Neural-network predictions for known or invented materials:

ML-r2SCAN meta-GGA predicts that Ca4Pd2Ag (R-3m) has a Debye temperature of 222 K.

ML-r2SCAN meta-GGA gives Ba2SnAs4PdO16 (P1) a Debye temperature of 336 K.

ML-r2SCAN+U gives LiMgCrVO4 (P2/m) a Debye temperature of 770 K.

ML-r2SCAN meta-GGA gives MgRh2RuC (P4/mmm) a Debye temperature of 522 K.

ML-r2SCAN meta-GGA predicts that U4Zn3Mo2As12Ir18 (P21) has a Debye temperature of 297 K.

ML-r2SCAN meta-GGA predicts that Sc5Co4Si6 (Immm) has a Debye temperature of 583 K.

ML-r2SCAN+rVV10 gives CdInTeI (P-1) a Debye temperature of 112 K.

ML-r2SCAN+U predicts that MgMn3(HSeO3)6(SeO3)2 (R-3) has a Debye temperature of 355 K.

ML-r2SCAN meta-GGA gives V2Os4GeSi (P4/mmm) a Debye temperature of 434 K.

ML-r2SCAN meta-GGA predicts that ScBe3Te14As2Pt20 (Ima2) has a Debye temperature of 203 K.

ML-r2SCAN meta-GGA gives MnAlVTe2As2Rh3 (F-43m) a Debye temperature of 268 K.

ML-r2SCAN meta-GGA predicts that Sc3Fe5Mo2Pd3Pt7 (I-4m2) has a Debye temperature of 324 K.